Learned estimates of DFT results for known or invented materials (not calculations)

| formula | symmetry | case | method | result |
|---|---|---|---|---|
| MgSiO3 | R-3 | (8-3-52) surface | an ML model of the study of adsorption in HSE06+D4 (starting from r2SCAN's structures) | H adsorption energy (HSE06+D4) 1.2 eV |
| Zr6NiAs2 | P-62m | (10-11) surface | ML-r2SCAN meta-GGA | NH3 adsorption energy (r2SCAN) -1.4 eV |